Estimated by a model fitted to DFT

* Nb3Pt(111)/RbI(100) interface: ML-r2SCAN+rVV10 (remark: this method failed a lab check: work of separation) work of separation 0.65 J/m²
* P42/mnm RuO2(100) on Fd-3m SrPd2(100): ML-r2SCAN+rVV10 work of separation 2.47 J/m²
* TaO2(101)/PtO2(010) interface: ML-r2SCAN+rVV10 (remark: this method failed a lab check: work of separation) work of separation 3.92 J/m²
* SrNbO3(100)/Mg2Si(110) interface: ML-r2SCAN+rVV10 (remark: this method failed a lab check: work of separation) work of separation 1.43 J/m²
* La(111)/B-ended HfB2(0001) interface: ML-r2SCAN+rVV10 (remark: this method has passed no lab check, and failed one on pairs that react) work of separation 4.67 J/m²
* Mo3Ge(100)/MgAg(100) interface: ML-r2SCAN+rVV10 work of separation 2.63 J/m²
* Zr3Te(110)/BiOBr(001) interface: ML-r2SCAN+rVV10 (remark: this method failed a lab check: work of separation) work of separation 1.48 J/m²
* Pm-3m Ba3SnO(111) on Fm-3m Ni(111): ML-r2SCAN+rVV10 work of separation 2.52 J/m²
* YGa2(11-20)/Pt2Si(112) interface: ML-r2SCAN+rVV10 work of separation 2.76 J/m²
* MgPd(110)/HfGeO4(112) interface: ML-r2SCAN+rVV10 (remark: this method failed a lab check: work of separation) work of separation 1.97 J/m²
* I4/mmm Cs2HgO2(110) on I4/mmm Sr2ZnN2(001): ML-r2SCAN+rVV10 work of separation 0.56 J/m²
* Fm-3m Al(100) on I4/mcm Co2B(101): ML-r2SCAN+rVV10 work of separation 4.15 J/m²
* Ho(10-10)/TaB(111) interface: ML-r2SCAN+rVV10 work of separation 3.66 J/m²
* Cu(100)/PbTe(110) interface: ML-r2SCAN+rVV10 (remark: this method failed a lab check: work of separation) work of separation 1.28 J/m²
* Mo2B(211)/Tc(0001) interface: ML-r2SCAN+rVV10 work of separation 5.27 J/m²
* orthorhombic SrZrO3(010)/PbF2(110) interface: ML-r2SCAN+rVV10 work of separation 1.04 J/m²